Output of a DFT surrogate (not first-principles results).

FeTi₂TaO₈ (space group Pmma); ML-r²SCAN+U; predicted band gap: 2.16 eV
Mg₂BeSi₃N₆ (space group Pna2₁); ML-HSE06; formation energy: -1.24 eV/atom
P21212 Pd7Se4(100) on Fm-3m Ni(111); ML-r²SCAN+rVV10 (remark: this method failed a lab check); work of separation: 2.80 J/m²
IrFe₁₂B₆ (space group R3̄m); ML-r2SCAN; plasma frequency: 3.26 eV